Properties predicted by machine learning for known or invented materials (not first-principles results)

Within ML-r²SCAN, Cu<sub>4</sub>La<sub>2</sub>PdZn<sub>3</sub> [P-4m2] is found to have a lowest plasma frequency of 3.4 eV. Within ML-r²SCAN, Ca<sub>3</sub>In<sub>7</sub>Ni<sub>4</sub> [C2/m] is found to have a lowest plasma frequency of 2.8 eV.